compound & symmetry & case & method & antisite pair formation energy (nearby sites) [eV] \\
\hline
verbeekite (PdSe2) & - & one palladium and one selenium atom with their lattice sites swapped, charge: 0 & ML-r2SCAN & 2.1 \\
Ga5La3O12 & Ia-3d, cubic & one gallium and one lanthanum atom with their lattice sites swapped, charge: 0 & ML-r2SCAN & 3.4 \\